Estimates for ideal, clean interfaces

| Formula | Functional | Remark | Work of separation [J/m2] |
|---|---|---|---|
| RbSmO2 (0001) [R-3m] deposited on KAuO2 (011) [Pmmm] | estimated r2SCAN+rVV10 | - | 0.43 |
| YB4 (001) [P4/mbm] deposited on Ba2OTe (001) [P4/nmm] | estimated r2SCAN+rVV10 | this method failed a lab check: work of separation | 1.84 |
| Amm2 BaTiO3(100) on Fm-3m PbS(100) | estimated r2SCAN+rVV10 | - | 1.45 |
| Pnma SnS(100) on Pnnm CaBr2(010) | estimated r2SCAN+rVV10 | - | 0.21 |
| Cu (100) [Fm-3m] deposited on PdGa (100) [P2_13] | estimated r2SCAN+rVV10 | - | 2.84 |
| Pm-3m CoAl(110) on P4/mmm TiAl(110) | estimated r2SCAN+rVV10 | - | 3.67 |
| HfSi (001) [Pnma] deposited on 4H SiC (11-20) | estimated r2SCAN+rVV10 | this method failed a lab check: work of separation | 2.3 |
| Mo (100) [Im-3m] deposited on FeGa3 (001) [P4_2/mnm] | estimated r2SCAN+rVV10 | this method failed a lab check: work of separation | 4.02 |
| ZrSiS (001) [P4/nmm] deposited on YSi (010) [Cmcm] | estimated r2SCAN+rVV10 | - | 1.48 |
| MoTe2 (0001) [P6_3/mmc] deposited on RbLuSe2 (11-20) [R-3m] | estimated r2SCAN+rVV10 | - | 0.31 |
| SrNbO3 (100) [Pnma] deposited on GdTaO4 (001) [P2/c] | estimated r2SCAN+rVV10 | this method failed a lab check: work of separation | 2.05 |
| VRh3 (100) [Pm-3m] deposited on ZrO2 (001) [P4_2/nmc] | estimated r2SCAN+rVV10 | this method failed a lab check: work of separation | 2.69 |
| Pnnm RuAs2(101) on Fm-3m NaBr(100) | estimated r2SCAN+rVV10 | - | 0.34 |
| P6/mmm LaCu2(10-11) on I4/mmm TiGa3(001) | estimated r2SCAN+rVV10 | - | 2.42 |
| Cu(001) on CeO2(110) (fluorite structure) | estimated r2SCAN+rVV10 | this method failed a lab check: a work of adhesion's change between two substrates | 1.3 |
| KAuO2 (010) [Pmmm] deposited on YCuO2 (11-20) [P6_3/mmc] | estimated r2SCAN+rVV10 | - | 0.8 |